Surrogate-model predictions

crystal & space group & case & theory & remark & result \\
\hline
HfZrO4 & Pc & Si migration by the interstitial mechanism, ordered ferroelectric, charge 0 & estimated HSE06 & - & rate-limiting migration barrier 1.24 eV \\
tetragonal ZrO2 & - & Sb_i, q = +3 & ML-predicted r2SCAN & - & long-range migration barrier 2.02 eV \\
monoclinic HfO2 & P21/c & interstitial Cu atom with an extra Li atom between lattice sites as its nearest neighbour & ML-estimated HSE06 & shallow levels aren't counted & +3/+2 ionization level above the VBM 2.11 eV \\
α-Al2O3 & - & Na_Al substitutional defect immediately neighbouring Ni at a site normally held by Al & ML-HSE06 & - & equilibrium binding energy at mid-gap -0.64 eV \\
AlAs & - & interstitial Ga atoms carrying total charge +1, zinc-blende & surrogate r2SCAN & - & migration barrier 1.17 eV \\
germanium & - & Au on Ge's site next to P on Ge's site & ML-estimated HSE06 & - & fixed-charge binding energy (q = 0) 0.7 eV \\
Cu2O & Pn-3m & nearest-neighbor pair of a Cr interstitial and substitutional Ca on the Cu sublattice & ML-predicted HSE06 & - & pair binding energy (Ca_Cu(+1) + Cr_i(0) → Ca_Cu–Cr_i(+1)) 0.62 eV \\
hexagonal La2O3 & - & Ni interstitial adjacent to the V_O defect & estimated HSE06 & shallow levels aren't counted & transition level for 0/-2 relative to the VBM 4.78 eV \\
alpha-quartz SiO2 & P3221 & Ge on the Si site paired with P replacing a Si atom & ML-estimated HSE06 & - & energy released by the reaction Ge_Si(0) + P_Si(-1) → Ge_Si–P_Si(-1) 1.11 eV \\
diamond cubic Si & Fd-3m & extra Co atom between lattice sites and Fe at an interstitial site on neighbouring sites & surrogate HSE06 & - & binding energy associated with Co_i(+1) + Fe_i(+1) → Co_i–Fe_i(+2) -0.18 eV \\
ceria (CeO2) & Fm-3m & complex of one K atom in an interstitial position and Zr occupying one Ce site at nearest-neighbour separation & estimated HSE06 & shallow levels aren't counted & +2/+1 level, VBM-referenced 0.64 eV \\
2H-WSe2 & P63/mmc & N in place of one Se atom beside substitutional Be on the W sublattice & estimated HSE06 & - & neutral complex dissociation energy 0.05 eV \\